formula	space group	theory	remark	result
rhombohedral IGZO(11-20)/hexagonal molybdenum ditelluride (0001) junction	-	ML-r2SCAN+rVV10	this method failed a lab check	work of separation 0.47 J/m²
tetragonal Li2CoI4	#121	ML-r2SCAN+U+rVV10	-	mean electron mass 20.4 electron masses